Surrogate-model predictions

We ran ML-estimated HSE06 on K at an interstitial site as a nearest neighbour of substitutional S on the O site in monoclinic HfO2 (remark: shallow levels aren't counted) and found that its ε(0/-1) above the valence band maximum is 5.37 eV.